A fitted model's guesses:

ML-r²SCAN predicts that a largely disordered AgOs/amorphous ZrO2 gate stack, interfacial oxygen 4.5 nm⁻² (remark: a learned potential made the glass) has a W_sep (unrelaxed) of 2.37 J/m2.

ML-r²SCAN predicts that a GaTi/amorphous Al2O3 gate stack, interfacial oxygen 7 nm⁻² (remark: a learned potential made the glass) has a W_sep (unrelaxed) of 2.62 J/m2.

ML-r²SCAN predicts that largely disordered BaRe on amorphous HfO2 with 7 O/nm² between them (remark: a learned potential made the glass) has a W_sep (unrelaxed) of 2.65 J/m2.

ML-r²SCAN gives AlNi3 on amorphous ZrO2 with 4.5 O/nm² between them (remark: a learned potential made the glass) a W_sep (unrelaxed) of 3.47 J/m2.

ML-r²SCAN predicts that a Ti3Tl/amorphous ZrO2 gate stack (remark: a learned potential made the glass) has a W_sep (unrelaxed) of 2.99 J/m2.

ML-r²SCAN predicts that a Ca3Au/amorphous HfO2 gate stack, interfacial oxygen 2 nm⁻² (remark: a learned potential made the glass) has a W_sep (unrelaxed) of 2.91 J/m2.

ML-r²SCAN predicts that largely disordered CrHf on amorphous Al2O3 (remark: a learned potential made the glass) has a W_sep (unrelaxed) of 4.17 J/m2.

ML-r²SCAN predicts that an IrZn/amorphous ZrO2 gate stack (remark: a learned potential made the glass) has a W_sep (unrelaxed) of 1.44 J/m2.

ML-r²SCAN predicts that a crystalline Hf3VC4/amorphous SiO2 gate stack (remark: a learned potential made the glass) has a W_sep (unrelaxed) of 1.01 J/m2.

ML-r²SCAN predicts that a largely disordered SnTl/amorphous HfSiO4 gate stack (remark: a learned potential made the glass) has a W_sep (unrelaxed) of 0.28 J/m2.

ML-r²SCAN gives a Cd3Sn/amorphous SiO2 gate stack (remark: a learned potential made the glass) a W_sep (unrelaxed) of 0.07 J/m2.

ML-r²SCAN predicts that Ca3Sb on amorphous ZrO2 (remark: a learned potential made the glass) has a W_sep (unrelaxed) of 3.20 J/m2.